## Cu2ZnGeS4 (CZGeS) (I-4, #82), Cu hopping between interstitial positions, ion charge: 1, path: the easiest
ML-r2SCAN on a learned potential's paths results
migration barrier: 0.13 eV

## Ba6RhPd2Pt (R3, #146)
ML-DFT (r2SCAN) results
predicted band gap: 0.00 eV

## Sr3GeSe4 (Pmn2_1, #31), Nd atom occupying a Sr lattice site, in the growth limit that most favours this defect
ML-r2SCAN+rVV10 with HSE06 band edges results
remark: further charges may be stable
formation energy with Fermi level in mid gap: 0.19 eV

## CaZnIn4 (C2/m, #12)
ML-DFT (r2SCAN) results
predicted band gap: 0.00 eV